Estimates for ideal, clean interfaces

estimated r2SCAN+rVV10 run on orthorhombic dinickel silicide (001)/orthorhombic scandium monogermanide (010) finished: work of separation = 3.1 J/m²
estimated r2SCAN+rVV10 run on rhombohedral PtCoO2(0001)/tetragonal TiAlN2(001) [rock salt (100)] finished: work of separation = 5.1 J/m²